Surrogate-model predictions

Compound  Method  Remark  Ideal work of separation (W_sep) [J m⁻²]
NbN (10-10) (P-6m2)/PtGe (011) (Pnma)  surrogate r²SCAN+rVV10  -  1.2
I-42m V3S(110) on I4/mcm Hf2Si(001)  surrogate r²SCAN+rVV10  -  3.5
LiTl (111) (Pm-3m)/BaF2 (111) (Fm-3m)  surrogate r²SCAN+rVV10  this method failed a lab check: work of separation  0.7
B (10-11) (R-3m)/CuI (111)B (F-43m)  surrogate r²SCAN+rVV10  -  1.4
P63/mmc Sm(0001) on Fm-3m ScB12(111)  surrogate r²SCAN+rVV10  -  4.5
LaMg3 (111) (Fm-3m)/NdZn (110) (Pm-3m)  surrogate r²SCAN+rVV10  -  1.8
ZrRh3 (110) (Pm-3m)/ScAs (100) (Fm-3m)  surrogate r²SCAN+rVV10  -  2.9
Pt (111) (Fm-3m)/CaMgC2O6 (10-11) (R-3)  surrogate r²SCAN+rVV10  this method failed a lab check: work of separation  0.6